These calculated values have been blurred a little, so none is exact

elemental silicon-I, Ge–Zn complex (Ge_Si–Zn_Si) by approximate DFT-HSE06 => E_b (isolated defects minus complex) for (Ge_Si–Zn_Si)^{-} formed from Ge_Si^{0} + Zn_Si^{-} -0.21 eV
cubic Sc2O3 (space group Ia-3), vacancy of O next to interstitial H by approximate DFT-HSE06 (remark: the atom fills the vacancy) => E_b (isolated defects minus complex) for E_F at midgap 1.26 eV
hafnium zirconate (space group Pc), La–W complex (La_Hf–W_Hf), atomically ordered alloy by approximate DFT-HSE06 => E_b (isolated defects minus complex) for (La_Hf–W_Hf)^{2-} formed from La_Hf^{-} + W_Hf^{-} -0.16 eV
diamond (carbon), Al–N complex (Al_C–N_C) by approximate DFT-HSE06 => E_b (isolated defects minus complex) for neutral defects 6.06 eV